Q: What does ML-r2SCAN+rVV10 with HSE06 band edges give for a zircon-type ZrSiO₄(110)/tetragonal BaHfN₂(001) heterostructure?
A: The valence offset (film less substrate) is -5.30 eV.

Q: What does ML-r2SCAN+rVV10 with HSE06 band edges give for a hexagonal BN(0001)/α-GaF₃(112̄0) heterostructure?
A: The valence offset (film less substrate) is 5.79 eV.

Task: estimate the ML-r2SCAN+rVV10 with HSE06 band edges result for P4/mmm K2PtCl4(001) on P43212 ZnP2(001).
Answer: valence offset (film less substrate) -1.14 eV

Task: estimate the ML-r2SCAN+rVV10 with HSE06 band edges result for an orthorhombic LiC(101)/hexagonal CuAlO₂(101̄0) heterostructure.
Answer: valence offset (film less substrate) -1.15 eV

Task: estimate the ML-r2SCAN+rVV10 with HSE06 band edges result for a cubic Li₂S(110)/orthorhombic RbO(001) heterostructure.
Answer: valence offset (film less substrate) -3.23 eV

Q: What does ML-r2SCAN+rVV10 with HSE06 band edges give for a NaCl-type LiI(100)/mullite-type Bi₂Al₄O₉(100) heterostructure, lattice match 2?
A: The valence offset (film less substrate) is 0.56 eV.

Task: estimate the ML-r2SCAN+rVV10 with HSE06 band edges result for P21/c LaTaO4(001) on I4mm Pb2ZrTiO6(100) [perovskite (110)].
Answer: valence offset (film less substrate) -0.80 eV

Q: What does ML-r2SCAN+rVV10 with HSE06 band edges give for a hexagonal MoS₂(0001)/orthorhombic Rh₂O₃(100) heterostructure?
A: The valence offset (film less substrate) is 0.25 eV.

Q: What does ML-r2SCAN+rVV10 with HSE06 band edges give for I41/amd HfSiO4(101) on I-42d CuBS2(110)?
A: The valence offset (film less substrate) is -1.58 eV.

Task: estimate the ML-r2SCAN+rVV10 with HSE06 band edges result for a rhombohedral InF₃(011̄2)/cubic BaS(100) heterostructure, lattice match 2.
Answer: valence offset (film less substrate) -4.84 eV

Q: What does ML-r2SCAN+rVV10 with HSE06 band edges give for P-421m AgYTe2(100) on P213 ZrOS(110)?
A: The valence offset (film less substrate) is 2.03 eV.

Q: What does ML-r2SCAN+rVV10 with HSE06 band edges give for Fm-3m Cs2PtCl6(111) on P-3m1 Pd3P2S8(0001)?
A: The valence offset (film less substrate) is -0.40 eV.

Q: What does ML-r2SCAN+rVV10 with HSE06 band edges give for a hexagonal InGaO₃(112̄0)/cubic SnTe(110) heterostructure?
A: The valence offset (film less substrate) is -3.53 eV.

Q: What does ML-r2SCAN+rVV10 with HSE06 band edges give for a cubic CaS(100)/tetragonal Ba₂ZnN₂(001) heterostructure, lattice match 2?
A: The valence offset (film less substrate) is -1.15 eV.

Q: What does ML-r2SCAN+rVV10 with HSE06 band edges give for a monoclinic AlGa₃N₄(010) [wurtzite (11-20)]/cubic RbI(100) heterostructure?
A: The valence offset (film less substrate) is 0.48 eV.

Task: estimate the ML-r2SCAN+rVV10 with HSE06 band edges result for Pm-3m SrTiO3(100) on Pca21 Bi2MoO6(100).
Answer: valence offset (film less substrate) 0.18 eV